Crystal  Space group  Case  Method  γ<sub>surf</sub> [J m-2]
CaCd<sub>3</sub>O<sub>4</sub>  Amm2, no. 38  (010) slab  ML-r2SCAN+rVV10  1.05
Ta<sub>4</sub>NbMo<sub>5</sub>  P4/mmm, no. 123  (001) slab  ML-DFT-PBEsol  3.25
CeZrIn  P63/mmc  (21-30) surface  ML-DFT-r2SCAN  1.18
PbPd<sub>3</sub>O<sub>6</sub>  Cmmm, no. 65  (001) slab  ML-r2SCAN+rVV10  1.37
AcSbS<sub>3</sub>  P2<sub>1</sub>2<sub>1</sub>2<sub>1</sub>, no. 19  (010) slab  ML-r2SCAN+rVV10  0.53
Sb2TeS5  P21/m  (100) surface  ML-r2SCAN+rVV10  0.19
YSc<sub>2</sub>Sn<sub>6</sub>CrTe<sub>12</sub>  C2/m, no. 12  (001) slab  ML-r2SCAN+rVV10  0.37
TiPt5Al  P4/mmm  (301) surface  ML-DFT-r2SCAN  2.09
Pd<sub>5</sub>HgSb  P4/mmm, no. 123  (102) slab  ML-r2SCAN+rVV10  1.49
ZnV<sub>2</sub>Te<sub>6</sub>  Immm, no. 71  (112) slab  ML-DFT-r2SCAN  0.20
RuOsTe4  P212121  (110) surface  ML-r2SCAN+rVV10  1.31
Cu<sub>3</sub>PdF<sub>8</sub>  P2, no. 3  (001) slab  ML-r2SCAN+U  0.44
MgHf4O9  I-4  (121) surface  ML-DFT-r2SCAN  1.26
ZrSiC2  I-42d  (101) surface  ML-DFT-r2SCAN  2.05
Y3Cu4Al2  Amm2  (010) surface  ML-DFT-r2SCAN  1.42
Y<sub>3</sub>SnSe<sub>2</sub>  Immm, no. 71  (130) slab  ML-r2SCAN+rVV10  0.76
C<sub>2</sub>H<sub>7</sub>N<sub>5</sub>O<sub>4</sub>  P2<sub>1</sub>/c, no. 14  (10-1) slab  ML-DFT-r2SCAN  0.16
LaFeC  Fmmm, no. 69  (011) slab  ML-DFT-PBEsol  1.35
TaOGa  Pnma  (001) surface  ML-DFT-r2SCAN  1.17
Ag8Ir7AlO16  R-3m  (0001) surface  ML-DFT-r2SCAN  1.11
KTlHg2Te4  I-42m  (110) surface  ML-r2SCAN+rVV10  0.27
Bi<sub>3</sub>AlTe<sub>4</sub>  I-42m, no. 121  (114) slab  ML-r2SCAN+rVV10  0.26
Hf<sub>6</sub>MnOs<sub>5</sub>  Immm, no. 71  (011) slab  ML-DFT-r2SCAN  3.02
Ba<sub>3</sub>MgAu<sub>2</sub>  P-3m1, no. 164  (10-12) slab  ML-DFT-r2SCAN  0.43